Machine-learning estimates, not calculations

With ML-predicted r2SCAN+rVV10, we obtain for orthorhombic Ir₂Si(001)/orthorhombic Ag₃Sn(100) a work of separation of 2.53 J/m².